Learned estimates of DFT results for possibly hypothetical materials:

## K₆TaNb₅O₁₈ [No. 25]
ML-r²SCAN results
distance to the next valence band: 0.003 eV

## C16H18I2O3 [P21]
ML-r²SCAN+rVV10 results
distance to the next valence band: 0.002 eV

## C3H6N2O4 [P63]
ML-r²SCAN results
distance to the next valence band: 0.000 eV

## O8H6ClI [P1]
ML-r²SCAN+rVV10 results
distance to the next valence band: 0.103 eV

## NaH₄F₅ [No. 88]
ML-r²SCAN results
distance to the next valence band: 0.000 eV

## RaMn₂MgSi₂O₈ [No. 164]
ML-r²SCAN results
distance to the next valence band: 0.005 eV

## Na₄H₂S [No. 118]
ML-r²SCAN+rVV10 results
distance to the next valence band: 0.003 eV

## Sr₈YHo₃Ag₄Te₁₆ [No. 15]
ML-r²SCAN+rVV10 results
distance to the next valence band: 0.024 eV

## Sr₄LuTiCd₂In₃O₁₄ [No. 4]
ML-r²SCAN results
distance to the next valence band: 0.001 eV

## CsYCdBr₆ [No. 14]
ML-r²SCAN+rVV10 results
distance to the next valence band: 0.001 eV

## BaGd₂O₄ [No. 15]
ML-r²SCAN results
distance to the next valence band: 0.001 eV

## CuSbS₂ [No. 62]
ML-r²SCAN+rVV10 results
distance to the next valence band: 0.001 eV

## LiH₂PO₄ [No. 13]
ML-r²SCAN results
distance to the next valence band: 0.003 eV

## SrZnOTe [P63mc]
ML-r²SCAN results
distance to the next valence band: 0.000 eV

## YTaO₄ [No. 13]
ML-r²SCAN results
distance to the next valence band: 0.127 eV

## KRbNaLiS₂ [No. 2]
ML-r²SCAN results
distance to the next valence band: 0.009 eV

## KPb₂(CO₃)₂F [No. 4]
ML-r²SCAN+rVV10 results
distance to the next valence band: 0.007 eV

## AlVO4 [P-1]
ML-r²SCAN results
distance to the next valence band: 0.007 eV

## K2CdPH [P21/m]
ML-r²SCAN+rVV10 results
distance to the next valence band: 0.004 eV

## Sm(OH)2Br [Pc]
ML-r²SCAN results
distance to the next valence band: 0.164 eV

## Na₅VS₄Cl₂ [No. 38]
ML-r²SCAN results
distance to the next valence band: 0.140 eV

## Na2ReCl6 [R-3]
ML-r²SCAN+rVV10 results
distance to the next valence band: 0.090 eV

## C5NBr5 [Pc]
ML-r²SCAN+rVV10 results
distance to the next valence band: 0.003 eV

## CaTi₆O₁₂ [No. 12]
ML-r²SCAN results
distance to the next valence band: 0.033 eV